{"formula": "tetragonal nickel titanium niobium oxide (NiTiNbO6)", "sg": "P42nm, #102", "xc": "ML-r2SCAN+U", "in-plane (ab) hole effective mass [mₑ]": 1.7}
{"formula": "hexagonal potassium zirconium phosphide (K6ZrP4)", "sg": "P63mc, #186", "xc": "ML-r2SCAN+rVV10", "in-plane (ab) hole effective mass [mₑ]": 4}
{"formula": "θ-AlF3", "xc": "ML-r2SCAN", "in-plane (ab) hole effective mass [mₑ]": 5}
{"formula": "hexagonal Ba3ZnTiMoO9", "sg": "P63mc, #186", "xc": "ML-r2SCAN", "in-plane (ab) hole effective mass [mₑ]": 3.1}
{"formula": "rhombohedral sodium samarium telluride (NaSmTe2)", "sg": "R-3m, #166", "xc": "ML-r2SCAN+rVV10", "in-plane (ab) hole effective mass [mₑ]": 0.5}
{"formula": "tetragonal Tl2ZnGeSe4", "sg": "I-4, #82", "xc": "ML-r2SCAN", "in-plane (ab) hole effective mass [mₑ]": 0.5}
{"formula": "rhombohedral cesium ruthenium oxide (CsRuO3)", "sg": "R-3, #148", "xc": "ML-r2SCAN", "in-plane (ab) hole effective mass [mₑ]": 2.1}
{"formula": "trigonal ZrH16C27", "sg": "P321, #150", "xc": "ML-r2SCAN+rVV10", "in-plane (ab) hole effective mass [mₑ]": 6}
{"formula": "ZnSiP2", "sg": "I-42d", "xc": "ML-r2SCAN+rVV10", "in-plane (ab) hole effective mass [mₑ]": 0.5}
{"formula": "Sr2TcCl2F4", "sg": "I4/mmm", "xc": "ML-r2SCAN", "in-plane (ab) hole effective mass [mₑ]": 7}
{"formula": "Rb7Mg4F15", "sg": "I4/mmm", "xc": "ML-r2SCAN", "in-plane (ab) hole effective mass [mₑ]": 7}
{"formula": "rhombohedral Ti3Ta2(PO4)6", "sg": "R3, #146", "xc": "ML-r2SCAN", "in-plane (ab) hole effective mass [mₑ]": 23}
{"formula": "trigonal cesium silver hydride (Cs3Ag2H9)", "sg": "P-3m1, #164", "xc": "ML-r2SCAN", "in-plane (ab) hole effective mass [mₑ]": 1.6}
{"formula": "rhombohedral Sr6HoAl(BO3)6", "sg": "R-3, #148", "xc": "ML-r2SCAN", "in-plane (ab) hole effective mass [mₑ]": 17}
{"formula": "tetragonal copper zinc nickel oxide (CuZn30NiO32)", "sg": "P4/mmm, #123", "xc": "ML-r2SCAN+U", "in-plane (ab) hole effective mass [mₑ]": 5}
{"formula": "NaGeI2", "sg": "R-3m", "xc": "ML-r2SCAN+rVV10", "in-plane (ab) hole effective mass [mₑ]": 1.0}
{"formula": "rhombohedral Mg2NI", "sg": "R-3m, #166", "xc": "ML-r2SCAN+rVV10", "in-plane (ab) hole effective mass [mₑ]": 1.1}
{"formula": "Ta3Pb5Se6O23F3", "sg": "P4/mmm", "xc": "ML-r2SCAN", "in-plane (ab) hole effective mass [mₑ]": 2.8}
{"formula": "hexagonal dysprosium zinc arsenide (DyZn3As3)", "sg": "P63/mmc, #194", "xc": "ML-r2SCAN", "in-plane (ab) hole effective mass [mₑ]": 0.30}
{"formula": "tetragonal cesium barium niobium oxide (CsBa2Nb5O15)", "sg": "P4bm, #100", "xc": "ML-r2SCAN", "in-plane (ab) hole effective mass [mₑ]": 3}
{"formula": "Ra2BiI", "sg": "R-3m", "xc": "ML-r2SCAN+rVV10", "in-plane (ab) hole effective mass [mₑ]": 2.7}
{"formula": "tetragonal NaBeNb5ZnO15", "sg": "P4bm, #100", "xc": "ML-r2SCAN", "in-plane (ab) hole effective mass [mₑ]": 2.7}
{"formula": "tetragonal YSbOSe2", "sg": "P4/nmm, #129", "xc": "ML-r2SCAN+rVV10", "in-plane (ab) hole effective mass [mₑ]": 0.09}
{"formula": "rhombohedral MgAlSbS", "sg": "R3m, #160", "xc": "ML-r2SCAN+rVV10", "in-plane (ab) hole effective mass [mₑ]": 0.30}
{"formula": "tetragonal Rb3UO2F5", "sg": "I41/a, #88", "xc": "ML-r2SCAN", "in-plane (ab) hole effective mass [mₑ]": 23}
{"formula": "rhombohedral sodium zinc palladium fluoride (Na3Zn2PdF9)", "sg": "R-3, #148", "xc": "ML-r2SCAN", "in-plane (ab) hole effective mass [mₑ]": 5}
{"formula": "rhombohedral ZrHTeCl", "sg": "R3m, #160", "xc": "ML-r2SCAN+rVV10", "in-plane (ab) hole effective mass [mₑ]": 0.6}
{"formula": "DyIn2CrO6", "sg": "R3", "xc": "ML-r2SCAN+U", "in-plane (ab) hole effective mass [mₑ]": 5}
{"formula": "tetragonal silver uranium fluoride (Ag2UF8)", "sg": "I4/mmm, #139", "xc": "ML-r2SCAN", "in-plane (ab) hole effective mass [mₑ]": 7}
{"formula": "Na2InGaSn4", "sg": "I-42d", "xc": "ML-r2SCAN", "in-plane (ab) hole effective mass [mₑ]": 0.25}
{"formula": "tetragonal mercury manganese gallium selenide (HgMnGa4Se8)", "sg": "P-4, #81", "xc": "ML-r2SCAN", "in-plane (ab) hole effective mass [mₑ]": 2.1}
{"formula": "tetragonal NiON", "sg": "I4/mmm, #139", "xc": "ML-r2SCAN", "in-plane (ab) hole effective mass [mₑ]": 1.9}